Surrogate-model predictions

At the ML-predicted HSE06 level, the C_O-W_Hf complex in monoclinic HfO2 [P21/c] shows an energy released by the reaction C_O(-1) + W_Hf(+1) → C_O–W_Hf(0) of 2.81 eV.

At the ML-HSE06 level, the first-neighbour pair formed by one Ge atom in place of a host Si atom and Zn on the C sublattice in 3C-SiC shows a pair binding energy at total charge +1 of 0.18 eV.

According to ML-HSE06, a complex of Na at a site normally held by In and a single Zn vacancy at nearest-neighbour separation in crystalline InGaZnO4, with Ga and Zn ordered in rows has a pair binding energy (Na_In(0) + v_Zn(+1) → Na_In–v_Zn(+1)) of 1.17 eV.

According to ML-estimated HSE06, Hf substituting for Zn paired with a single Co interstitial at nearest-neighbour distance in zinc-blende ZnSe has a binding energy (attraction positive) for Hf_Zn(+2) + Co_i(+1) → Hf_Zn–Co_i(+3) of -0.69 eV.

At the ML-estimated HSE06 level, interstitial Li next to interstitial vanadium (V, which isn't a vacancy) in wurtzite GaN [P63mc] shows a binding energy E_b (positive if bound) for (Li_i–vanadium_i)^+4 from Li_i^+1 + vanadium_i^+3 of -1.06 eV.

At the ML-HSE06 level, one Mn atom in place of a host Sn atom and the Mn_i defect on neighbouring sites in rutile SnO2 [P42/mnm] shows a binding energy of the neutral pair of 1.76 eV.

According to ML-predicted HSE06, the nearest-neighbour pair of a single Te atom replacing N and Ge occupying one Si site in beta-Si3N4 [P63/m] has a binding energy for E_F pinned at mid-gap of 0.15 eV.

At the ML-estimated HSE06 level, molybdenum at a zirconium site beside a hafnium atom occupying a zirconium site in zircon, ZrSiO4 shows a binding energy of the pair in charge state 0 of 0.04 eV.

According to ML-HSE06, one Cr atom in an interstitial position directly beside the O_i defect in wurtzite AlN has a binding energy for all-neutral constituents of 2.78 eV.

According to ML-estimated HSE06, the C_In-Cu_i complex in CuAu-I ordered InGaAs2 (an ordered alloy) has a binding energy of the neutral pair of 0.34 eV.

At the ML-HSE06 level, Se on O's site next to interstitial Fe in rhombohedral LaAlO3 shows a binding energy (positive if they attract) (between neutral defects) of 0.35 eV.

According to ML-estimated HSE06, zirconium on the yttrium site beside a Cu_Y substitution in cubic Y2O3 has a pair binding energy for a Fermi level at the conduction band's bottom of 0.07 eV.

According to ML-predicted HSE06, substitutional Hf on the Si site adjacent to Ta occupying one Si site in Si2N2O [Cmc21] has a binding energy of the complex formed via Hf_Si(0) + Ta_Si(-1) → Hf_Si–Ta_Si(-1) of 0.78 eV.

According to surrogate HSE06, the nearest-neighbour pair of the N_i defect and an extra Cu atom between lattice sites in bixbyite Sc2O3 has a binding energy of the neutral pair of 3.4 eV.

At the ML-HSE06 level, the Zr_Ge substitutional defect as a nearest neighbour of the Ca-on-Ge substitution in alpha-quartz GeO2 [P3121] shows a binding energy (positive if they attract) (between neutral defects) of 0.88 eV.

According to ML-HSE06, substitutional Fe on the Hf sublattice paired with W in place of one Si atom in hafnon, HfSiO4 has an association energy for Fe_Hf(-2) + W_Si(0) → Fe_Hf–W_Si(-2) of 0.6 eV.